A fitted model's guesses for known or invented materials (not simulated directly)

[ML-r²SCAN+rVV10] Na(H3PO4)(HSO4) [P21], (001) surface, from the bulk band edges: ionization potential (IP) = 7.95 eV
[ML-r²SCAN+rVV10] ordered Rb0.5Na0.5HgBr3(21-31) [No. 148], from the bulk band edges: ionization potential (IP) = 6.76 eV
[ML-HSE06] Mn2Sb2O7 [C2/m], (010) surface, from the bulk band edges: ionization potential (IP) = 6.31 eV
[ML-r²SCAN+rVV10] As4Sr5(100) [No. 64], from the bulk band edges: ionization potential (IP) = 4.65 eV